Rough figures, taken from calculations and perturbed at random

* diamond cubic Si, substitutional In on the Si sublattice next to an extra, interstitial Li atom: approximate HSE06 association energy for In_Si(-1) + Li_i(+1) → In_Si–Li_i(0) 0.64 eV
* litharge-type SnO, In on the Sn site paired with a N_O substitution: approximate HSE06 complex binding energy for total charge -1 0.09 eV